Machine-learning estimates, not calculations

1. orthorhombic RuB2(100)/hexagonal HfB2(0001): ML-r2SCAN+rVV10 work per unit area to separate the interface into two free surfaces 5.16 J m-2
2. HfO2(001) (Pbca)/rock-salt LiF(100): ML-r2SCAN+rVV10 work per unit area to separate the interface into two free surfaces 0.76 J m-2
3. γ′-Cu3Al(001)/MAX-phase Ti2AlN(0001): ML-r2SCAN+rVV10 work per unit area to separate the interface into two free surfaces 4.28 J m-2
4. hexagonal La10Si8O3(10-10)/cubic K2Se(111): ML-r2SCAN+rVV10 (remark: this method failed a lab check: work of separation) work per unit area to separate the interface into two free surfaces 0.6 J m-2
5. Sc(0001)/rock salt-structured ZrC(001): ML-r2SCAN+rVV10 (remark: this method has passed no lab check, and failed one on pairs that react) reversible work per unit area to separate the interface into two free surfaces 2.85 J m-2
6. cubic MgS(100)/cubic SrZrO3(100): ML-r2SCAN+rVV10 work per unit area to separate the interface into two free surfaces 0.94 J m-2
7. Na(110)/Ta-terminated TaN(10−12) (tungsten carbide type): ML-r2SCAN+rVV10 (remark: this method has passed no lab check, and failed one on pairs that react) reversible work per unit area to separate the interface into two free surfaces 1.45 J m-2
8. Au(111)/Al-terminated γ-LiAlO2-structured LiAlO2(101): ML-r2SCAN+rVV10 (remark: this method failed a lab check: a work of adhesion's change between two substrates) reversible work per unit area to separate the interface into two free surfaces 0.82 J m-2
9. hexagonal YCu5(0001)/antifluorite Rh2P(111): ML-r2SCAN+rVV10 work per unit area to separate the interface into two free surfaces 3.02 J m-2
10. monoclinic TaSe3(10-2)/cubic CaO(100): ML-r2SCAN+rVV10 (remark: this method failed a lab check: work of separation) work per unit area to separate the interface into two free surfaces 0.4 J m-2
11. P4/mbm KAlF4(001) on P-3m1 MgI2(0001): ML-r2SCAN+rVV10 work per unit area to separate the interface into two free surfaces 0.1 J m-2
12. orthorhombic GeSe(100)/hexagonal ZnS(0001)A: ML-r2SCAN+rVV10 work per unit area to separate the interface into two free surfaces 0.28 J m-2
13. orthorhombic MoP2(010)/cubic MgAg(100): ML-r2SCAN+rVV10 work per unit area to separate the interface into two free surfaces 2.07 J m-2
14. hexagonal Zn(0001)/δ-Ni2Si(101): ML-r2SCAN+rVV10 work per unit area to separate the interface into two free surfaces 2.51 J m-2
15. orthorhombic Ag2SO4(011)/sulvanite-type Cu3TaTe4(110): ML-r2SCAN+rVV10 work per unit area to separate the interface into two free surfaces 0.75 J m-2
16. orthorhombic V3B4(001)/L10 MnPt(101): ML-r2SCAN+rVV10 work per unit area to separate the interface into two free surfaces 4.24 J m-2